Estimates, from a fitted model

For each compound: ML-estimated formation enthalpy [eV/atom]; ML-estimated Hill shear modulus [gigapascals]; ML-estimated characteristic Debye temperature [K]; ML-estimated volume per atom [Å³/atom]; ML-estimated coefficient of thermal conductivity [W/mK]
Fe6Al, -0.10 73 438 12.1 32.4
Eu3IO4, -3.14 41 279 17.9 3.07
Al2Pd2O7, -1.79 120 638 9.6 15.6
PdSi2 (I41/acd, no. 142), -0.34 47 357 15.4 29.3
NaTmF4, -3.99 33 358 12.6 4.01
Au2S4SnZn, -0.40 19 199 22 1.26
Li3O4PbRb, -1.71 33 344 13.1 1.82
thallic chloride (TlCl3) (P63/m, no. 176), -0.81 6.1 122 29 0.79
ZrPtO4, -2.18 90 458 11.4 12.9
Co2Fe3Si, -0.27 80 480 11.4 40.1
O21Sb2Se6, -0.88 17 254 14.7 2.42
IScSe, -1.70 16 188 30 2.75
AsTl, 0.00 20 171 29 3.90
Yb0.1Y0.9H1.9, -0.76 51 450 12.0 31.8
HfPH5C2O3, -1.12 14 300 11.3 1.95
iodine(III) fluoride (IF3), -1.33 9 174 17.3 1.14